Crystal	Space group	System	Method	Four phonon percent of heat carrying phonons scattering
LiY(SO4)2	P-4m2, tetragonal	at a temperature of 300 K	ML-r²SCAN	13.8
Ag4TiSe4	I-42m, tetragonal	at a temperature of 300 K	ML-r²SCAN	38.8
Am(OH)2Cl	P21/m	at 300 K	ML-r²SCAN	12.5
Sr3InSe4Cl	I4/mcm, tetragonal	at a temperature of 300 K	ML-r2SCAN+rVV10	20.3